Estimates for ideal, clean interfaces

Compound & Method & Remark & Work of separation [J/m²] \\
\hline
tetragonal CoGa₃ (001)/tetragonal InGaSb₂ (001) [zincblende (100)] stack & ML-predicted r2SCAN+rVV10 & this method failed a lab check: work of separation & 1.76 \\
TiAl(101) on Nb2O5(110) (B-type pentoxide structure) & ML-predicted r2SCAN+rVV10 & this method failed a lab check: a work of adhesion's change between two substrates & 2.18 \\
Fddd Ag2SO4(001) on Pnma SrCO3(100) & ML-predicted r2SCAN+rVV10 & - & 0.8 \\
cubic Si (111)/orthorhombic InVO₄ (010) stack & ML-predicted r2SCAN+rVV10 & - & 2.27 \\
rhombohedral NaLuS₂ (0001)/rhombohedral RbHoO₂ (101̄4) stack & ML-predicted r2SCAN+rVV10 & - & 0.72 \\
orthorhombic TaNi₃ (100)/orthorhombic Ag₃Sn (100) stack & ML-predicted r2SCAN+rVV10 & - & 2.87 \\
Pnma ZrPtGe(001) on P42/mnm ZnF2(110) & ML-predicted r2SCAN+rVV10 & this method failed a lab check: work of separation & 1.37 \\
P4/mbm V3B2(201) on Fm-3m LiF(100) & ML-predicted r2SCAN+rVV10 & this method failed a lab check: work of separation & 0.59 \\
tetragonal GeO₂ (100)/orthorhombic CaCl₂ (110) stack & ML-predicted r2SCAN+rVV10 & - & 0.57 \\
P4/mmm TiAl(001) on F-43m VFeSb(110) & ML-predicted r2SCAN+rVV10 & this method failed a lab check: work of separation & 4.13 \\
I-42m Cu2HgGeS4(001) on I41/amd In2S3(001) & ML-predicted r2SCAN+rVV10 & - & 0.61 \\
P42/mnm MgF2(100) on R-3 CaMgC2O6(10-14) & ML-predicted r2SCAN+rVV10 & - & 0.86 \\